Estimates, from a fitted model

For each compound: ML-estimated coefficient of thermal expansion [10⁻⁶/K]; ML-estimated energy of formation [eV/atom]
LaN2 is 12.6, -1.05
NaAlSiS4 is 15.5, -1.22
SrWS4 [I41/a] is 14.9, -1.13
Ti4NbB5 is 7.1, -0.94
Ta5SiB2 is 6.9, -0.68
Ca5Bi6Cu2 is 19.1, -0.66
Fe3WO8 is 8.5, -1.82
Nb0.85Cr0.15C0.94 is 7.9, -0.62
KYTe0.3W1.7O8 is 10.2, -2.60
CoGaS2 is 11.6, -0.72
Ba3Fe2WS9 is 14.2, -1.42
hexagonal Be0.2Zn0.8O [P63mc] is 5.6, -2.06
Co0.1Pb1.9SnSbO6.5 is 9.7, -1.57
Pt0.67Ti1.33O4 is 5.9, -2.39